Surrogate-model predictions

Li (110)/NbC (100) interface by ML-r2SCAN+rVV10 → work of separation 1.76 J/m^2
ThTe (100)/RbErS$_{2}$ (10$\bar{1}$1) interface by ML-r2SCAN+rVV10 (remark: this method failed a lab check: work of separation) → work of separation 1.35 J/m^2
P-3m1 AgScSe2(10-10) on P212121 BaGeO3(001) by ML-r2SCAN+rVV10 → work of separation 0.42 J/m^2
InNbO$_{4}$ (11$\bar{1}$)/ZnWO$_{4}$ (111) interface by ML-r2SCAN+rVV10 → work of separation 1.16 J/m^2
In (101)/TlBiTe$_{2}$ (0001) interface by ML-r2SCAN+rVV10 (remark: this method failed a lab check: work of separation) → work of separation 0.53 J/m^2
Al$_{3}$Sc (111)/Ni$_{2}$B (112) by ML-r2SCAN+rVV10 (remark: this method has passed no lab check, and failed one on pairs that react) → work of separation 3.87 J/m^2
Hf (10$\bar{1}$1)/CdF$_{2}$ (111) interface by ML-r2SCAN+rVV10 (remark: this method failed a lab check: work of separation) → work of separation 2.95 J/m^2
I41md TaP(103) on Cmcm Nb2B3(010) by ML-r2SCAN+rVV10 → work of separation 4.27 J/m^2